Rough figures, taken from calculations and perturbed at random.

Within approximate HSE06 hybrid DFT, the migration barrier (within the (0 0 1) plane) for migration of the B_Al–V_Al pair in AlN (aluminium nitride) (P63mc, wurtzite, charge state -3) comes to 1.88 eV.
The approximate HSE06+SOC functional places the electron barrier from the first layer into the second for Ge/In0.4375Al0.5625P0.875Sb0.125 on GaAs(110) (remark: this method failed a lab check: barrier for electrons) at about -0.2 eV.
In the approximate r²SCAN+rVV10 description of the tungsten disilicide (110)/phosphorene monolayer junction, the unrelaxed work of separation is about 1.5 J/m².
We consider phosphorus substituted for arsenic at the interface of AlAs grown on GaAs(001) (1.56·10¹⁴ at./cm²), for which the approximate r2SCAN meta-GGA energy relative to the main interface site (in place of As, in the seventh atomic layer of GaAs) is about 0.09 eV.
Estimated electron barrier from the first layer into the second for In0.625Al0.375P/Al0.25Ga0.75As0.75P0.25 on AlP0.625Sb0.375(001) (approximate HSE06+SOC): -0.10 eV.
This section concerns In_Si at the a-Ti0.50Si0.50/Si contact (sample 9, plane 3, site 4, neighbours: 1 Ti, 4 Si), whose segregation energy from the bulk in approximate r²SCAN (VASP, relaxed, spin orbit: False) is -1.4 eV.
